# ML estimates for known or invented materials

Ba4AcAsS4 (I4/m, tetragonal), (310) face / ML-r2SCAN+rVV10 / ionisation energy 3.38 eV
GeTe2F12 (Pnnm, orthorhombic), (120) face / ML-DFT-r2SCAN / ionisation energy 9.27 eV